Crystal & Space group & Theory & Remark & Result \\
\hline
orthorhombic FeSrRhSe4 (iron strontium rhodium selenide) & #74 & ML-DFT-r2SCAN & - & widest phonon gap 6 cm-1 \\
R3m MoS2(0001) covered by R-3m PdCoO2(0001) & - & ML-r²SCAN+rVV10 with HSE06 band edges & this method failed a lab check & hole barrier 0.82 eV \\